Estimated by a model fitted to DFT

* wurtzite ZnO, B_Zn-Li_Zn complex: surrogate HSE06 binding energy, neutral complex from neutral partners 3.03 eV
* α-quartz SiO2, interstitial F atom next to S substituting for O: ML-HSE06 binding energy in the neutral charge state 1.96 eV
* β-Ga2O3, O in place of one Ga atom beside an In_Ga substitution: ML-HSE06 charge-conserving binding energy for In_Ga(0) + O_Ga(+2) → In_Ga–O_Ga(+2) 0.19 eV
* c-BAs, Ca on B's site next to Mn on B's site: ML-predicted HSE06 binding energy (attraction positive) for Ca_B(+1) + Mn_B(0) → Ca_B–Mn_B(+1) 0.4 eV
* SiGe, ordered as zinc blende (the real alloy is random), O on Ge's site next to a vacancy of Si: ML-HSE06 binding energy (attraction positive) for O_Ge(0) + v_Si(-2) → O_Ge–v_Si(-2) 2.51 eV
* diamond cubic Si, Te on Si's site next to interstitial Cu: ML-predicted HSE06 binding energy at E_F = the valence band's top -0.7 eV
* CuAu-I ordered InGaAs2 (P-4m2), Na replacing a Ga atom paired with a V_Ga vacancy, an ordered alloy: ML-estimated HSE06 fixed-charge binding energy (q = 0) 1.16 eV
* monoclinic HfO2, As on Hf's site next to interstitial O: ML-predicted HSE06 binding energy of the complex formed via As_Hf(+1) + O_i(+2) → As_Hf–O_i(+3) -0.05 eV
* 4H-SiC (P63mc), complex of N at a Si site and O substituting for C: ML-estimated HSE06 binding energy of the neutral pair 3.01 eV
* hafnon, HfSiO4, Sb atom occupying a Si site next to Te on the O site: ML-predicted HSE06 binding energy associated with Sb_Si(+1) + Te_O(+1) → Sb_Si–Te_O(+2) 0.17 eV
* rutile SnO2 (P42/mnm), In in place of one Sn atom beside B on the Sn site: surrogate HSE06 binding energy of the pair in charge state +1 1.13 eV
* antiferrodistortive SrTiO3, nearest-neighbor pair of an extra, interstitial N atom and Ba substituting for Sr: ML-HSE06 pair binding energy at total charge 0 -0.04 eV